* GaTiC2 (110) surface in P4/mmm, No. 123: ML-r2SCAN surface energy 0.7 J/m²
* ZnSe2 (100) surface in Pa-3, No. 205: ML-r2SCAN surface energy 0.3 J/m²